Machine-learning estimates for real and hypothetical materials (not first-principles results):

ML-r2SCAN+rVV10 run on melt-quenched amorphous W60N11Si18H11 (2.488 g/cc) (remark: a learned potential made the glass) finished: formation energy relative to the pure elements = 0.3 eV/atom
ML-r²SCAN run on monoclinic ordered BaGe0.5Si0.5 in P2_1/m, no. 11, neutral vacancy on the barium sublattice (V_Ba), μ_Ba at the Ba-rich limit finished: energy of formation = 1.8 eV